Estimated by a model fitted to DFT

[estimated HSE06] zinc-blende ZnSe, Zn monovacancy with a single Al atom replacing Zn as its nearest neighbour: binding energy (positive if they attract) (Fermi level at mid-gap) = 0.86 eV
[ML-HSE06] C [Fd-3m], Pd on the C site beside a P atom occupying a C site: complex binding energy, P_C(+1) + Pd_C(-2) → P_C–Pd_C(-1) = 2.9 eV